# Machine-learning estimates for known or invented materials (not first-principles results)

Task: estimate the ML-r2SCAN+rVV10 result for monoclinic MoPOF9 (P21/c).
Answer: vibrational free energy at 50 K 72.8 meV atom⁻¹

Q: What does ML-r2SCAN+rVV10 give for Ca2Mg5Zn5Sb8 (P21)?
A: The vibrational free energy at 50 K is 25.0 meV atom⁻¹.

Q: What does ML-r2SCAN+U give for hexagonal NaSrCe2C4O12F (P63/mmc)?
A: The vibrational free energy at 50 K is 95.7 meV atom⁻¹.

Q: What does ML-r2SCAN meta-GGA give for monoclinic LaB2Cl3O4F10 (Pc)?
A: The vibrational free energy at 50 K is 71.9 meV atom⁻¹.

Task: estimate the ML-r2SCAN meta-GGA result for tetragonal TlKO2 (I4/mmm).
Answer: vibrational free energy at 50 K 39.6 meV atom⁻¹

Task: estimate the ML-r2SCAN+rVV10 result for triclinic C10H12HgCl4O4 (P-1).
Answer: vibrational free energy at 50 K 186.6 meV atom⁻¹

Q: What does ML-r2SCAN meta-GGA give for tetragonal BiBa4AsO (I4mm)?
A: The vibrational free energy at 50 K is 17.3 meV atom⁻¹.

Q: What does ML-r2SCAN+rVV10 give for tetragonal ZnBeCu2Te4 (I-4)?
A: The vibrational free energy at 50 K is 29.2 meV atom⁻¹.

Task: estimate the ML-r2SCAN meta-GGA result for rhombohedral SnOHBr (R-3).
Answer: vibrational free energy at 50 K 99.8 meV atom⁻¹

Task: estimate the ML-r2SCAN+U result for monoclinic Ga2ScSO6 (C2/c).
Answer: vibrational free energy at 50 K 74.3 meV atom⁻¹

Q: What does ML-r2SCAN meta-GGA give for triclinic Ca9As2S6 (P-1)?
A: The vibrational free energy at 50 K is 33.7 meV atom⁻¹.

Q: What does ML-r2SCAN meta-GGA give for cubic Co23Ta6 (Fm-3m)?
A: The vibrational free energy at 50 K is 37.4 meV atom⁻¹.